Formula; Symmetry; Case; Method; Surface energy σ [J m-2]
Ca2HgCdS4(10-14) surface; R-3m; -; ML-DFT (r2SCAN); 0.4
IrMoO5; Cc; (22-1) surface; ML-DFT (r2SCAN); 0.9
PdBe; Pnma; (100) surface; ML-DFT (r2SCAN); 1.8
Ba10Cu8N9(01-11) surface; P3m1; -; ML-DFT (r2SCAN); 0.5
Mg6Mn2Ir2PdRh; F-43m; (110) surface; ML-DFT (r2SCAN); 1.5
TlBa3N3(11-20) surface; P63/m; -; ML-DFT (r2SCAN); 0.5
Ca2Al(111) surface; Fm-3m; -; ML-r2SCAN+rVV10; 0.6
Na4LaIn4RuPt2; P4/mmm; (001) surface; ML-DFT (r2SCAN); 0.3